orthorhombic Gd4O5 (#61), neutral vacant O site, O-rich conditions by ML-r²SCAN+rVV10 → formation energy 6.8 eV
Sr8As4Br3Cl (R-3m), neutral Br vacancy, Br-rich by ML-r²SCAN+rVV10 → formation energy 4.4 eV
triclinic C5Hf2Ti5 (#2), neutral vacant C site, C-rich conditions by ML-DFT-r2SCAN → formation energy 2.5 eV
tetragonal Al23Sc8Sr8 (#107), neutral vacant Sr site, Sr-rich conditions by ML-r²SCAN+U → formation energy 2.0 eV
SrFeZnP (I4/mmm), neutral Sr vacancy, Sr-rich by ML-r²SCAN+rVV10 → formation energy 2.7 eV
tetragonal Pd2Pt3Si4Zn (#115), neutral vacant Pd site, Pd-rich conditions by ML-DFT-r2SCAN → formation energy 1.5 eV
orthorhombic AsScTe (#62), neutral vacant Te site, Te-rich conditions by ML-r²SCAN+rVV10 → formation energy 2.3 eV
tetragonal In9Li2Mg5 (#129), neutral vacant Li site, Li-rich conditions by ML-DFT-r2SCAN → formation energy 0.7 eV
cubic O11Po3Sb3 (#201), neutral vacant O site, O-rich conditions by ML-DFT-r2SCAN → formation energy 1.4 eV
perovskite-type BRh3Sc, neutral vacant Sc site, Sc-rich conditions by ML-DFT-r2SCAN → formation energy 5.8 eV
orthorhombic AuCuPtZn (#47), neutral vacant Au site, Au-rich conditions by ML-DFT-r2SCAN → formation energy 1.2 eV
monoclinic BaIrO4 (#14), neutral vacant O site, O-rich conditions by ML-DFT-r2SCAN → formation energy 1.4 eV
Ca3Co2N4 (C2/c), neutral Ca vacancy, Ca-rich by ML-DFT-r2SCAN → formation energy 4.1 eV
trigonal Cu2GaPt3 (#164), neutral vacant Pt site, Pt-rich conditions by ML-DFT-r2SCAN → formation energy 1.1 eV
tetragonal tellurium dioxide (TeO2) (#92), neutral vacant Te site, Te-rich conditions by ML-DFT-r2SCAN → formation energy 6.1 eV
BaGd2Si3O10 (P21/m), neutral Ba vacancy, Ba-rich by ML-DFT-r2SCAN → formation energy 11.3 eV
orthorhombic Hf6N8Ta (#25), neutral vacant N site, N-rich conditions by ML-DFT-r2SCAN → formation energy 3.1 eV
monoclinic GaSbSe (#12), neutral vacant Sb site, Sb-rich conditions by ML-r²SCAN+rVV10 → formation energy 1.7 eV
triclinic CuEu3O6 (#2), neutral vacant Eu site, Eu-rich conditions by ML-DFT-r2SCAN → formation energy 9.8 eV
rhombohedral In6S3Se4Te2 (#160), neutral vacant In site, In-rich conditions by ML-r²SCAN+rVV10 → formation energy 2.6 eV
monoclinic CuO33Ta13 (#12), neutral vacant Cu site, Cu-rich conditions by ML-DFT-r2SCAN → formation energy -0.1 eV
trigonal HfMgN3Sc (#151), neutral vacant N site, N-rich conditions by ML-DFT-r2SCAN → formation energy 3.7 eV
Li2MgVO6 (P-1), neutral O vacancy, O-rich by ML-DFT-r2SCAN → formation energy 0.0 eV
tetragonal Ca3Cu4Mg2O6 (#132), neutral vacant O site, O-rich conditions by ML-r²SCAN+rVV10 → formation energy 4.7 eV